Machine-learning estimates, not calculations

hexagonal GaN, defect pair of nitrogen-site selenium and gallium-site strontium (Se_{N}–Sr_{Ga}) | ML-predicted HSE06 (remark: shallow levels aren't counted) | (+/0) CTL above the VBM: 0.44 eV
alpha-Al2O3 (space group R-3c), defect pair of aluminum-site lithium and oxygen-site selenium (Li_{Al}–Se_{O}) | ML-estimated HSE06 (remark: shallow levels aren't counted) | (2+/0) CTL above the VBM: 1.86 eV
2H-WSe2 (space group P6_3/mmc), defect pair of tungsten-site lithium and a carbon interstitial (Li_{W}–C_{i}) | ML-HSE06 (remark: shallow levels aren't counted) | (0/−) CTL above the VBM: 0.51 eV
monoclinic HfZrO4 (space group Pc), defect pair of zirconium-site lithium and hafnium-site tungsten (Li_{Zr}–W_{Hf}), alloy with ordered site occupancy | surrogate HSE06 | complex binding energy for Li_{Zr}^0 + W_{Hf}^2+ -> (Li_{Zr}–W_{Hf})^2+ (positive if bound): 0.44 eV
zinc-blende ZnSe (space group F-43m), Cu on Zn's site next to O on Se's site | ML-HSE06 | complex binding energy for neutral pair from neutral constituents (positive if bound): 0.22 eV
rutile TiO2, defect pair of oxygen-site carbon and titanium-site tantalum (C_{O}–Ta_{Ti}) | estimated HSE06 | complex binding energy for C_{O}^2- + Ta_{Ti}^+ -> (C_{O}–Ta_{Ti})^- (positive if bound): 0.21 eV
4H-SiC (space group P63mc), Al on C's site next to interstitial F | ML-estimated HSE06 (remark: shallow levels aren't counted) | (2+/+) CTL below the CBM: 2.38 eV
HfO2 (space group P21/c), W migration by the interstitial mechanism, monoclinic, charge +4 | estimated r2SCAN | migration barrier: 2.69 eV